We used a machine-learned model to estimate what the named method would give for every value below; these are not calculations or measurements. Some random noise has been added.

With ML-HSE, the E_b for neutral defects (positive if bound) for a Zn–Cu defect pair (Zn_Si–Cu_i) in alpha-quartz silica (P3221, No. 154) is 6.67 eV.
Within the ML-HSE approximation, the pair binding energy (positive means attraction) for neutral defects for a Zr substitutional on B next to Ni in an interstitial position in cubic AsB (F-43m, #216) takes the value 1.6 eV.
Within ML-HSE, the binding energy (positive if they attract) (between neutral defects) for a defect pair of an interstitial chromium atom and substitutional gallium in C (#227) comes to 5.0 eV.
ML-HSE | the Se_O–Cᵢ center in cubic indium(III) oxide | binding energy (positive if they attract) (between neutral defects) | -0.1 eV
This section concerns a Pd-for-Ge substitution neighboring a N interstitial defect (Pd_Ge–Nᵢ) in rutile GeO₂, whose binding energy E_b for neutral defects (isolated defects minus complex) in ML-HSE is about 1.47 eV.
The ML-HSE value of the Eb (neutral defects, positive means attraction) for P on Ga's site next to Se on N's site in wurtzite GaN (P63mc) is about -0.2 eV.
Next is the O_N–Alᵢ pair in AlN, where ML-HSE puts the association energy for neutral pair from neutral constituents (energy released on pairing) at 0.15 eV.
For Mn at an interstitial site paired with B at an interstitial site in sinoite (disilicon dinitride oxide), the binding energy for neutral defects (isolated defects minus complex) at the ML-HSE level of theory is 4.4 eV.
